Properties predicted by machine learning for real and hypothetical materials:

ML-r²SCAN run on GaYSiF6 (space group P312, no. 149) finished: mean electron mass = 1.02 m_e
ML-r2SCAN+rVV10 run on Rb8Si2Po7S (space group P42/nmc, no. 137) finished: mean electron mass = 0.49 m_e
ML-r2SCAN+U run on ZnCrVO4 (space group Imma) finished: mean electron mass = 4.3 m_e
ML-r²SCAN run on RaAl2As2O7 (space group R3, no. 146) finished: mean electron mass = 1.40 m_e
ML-r2SCAN+rVV10 run on K2AsOF5 (space group I4mm) finished: mean electron mass = 0.80 m_e
ML-r2SCAN+U run on K2CaTa2O7 (space group I4/mmm, no. 139) finished: mean electron mass = 0.47 m_e
ML-r2SCAN+U run on Sr3PaZr2O9 (space group I4, no. 79) finished: mean electron mass = 1.09 m_e
ML-r²SCAN run on Sr3SnSe4 (space group I-43m) finished: mean electron mass = 0.43 m_e